Estimates, from a fitted model

ML-estimated phonon thermal conductivity [W/(m K)]:
Fe0.2Nb0.8Sb2 (Pnnm): 3.42
terbium sesquiselenide (Fddd): 2.28
ZrFeBi: 5.7
MgInGaS4: 4.43
Ge0.21RuSb2Te0.79: 1.38
K2.85Rb0.15N: 0.98
Bi6FeNi: 1.11
Mg2RhBi: 2.06
BaMg2Sn2: 2.96
Nb0.85Co0.75Be0.25Sb: 5.4
YCd3P3: 2.82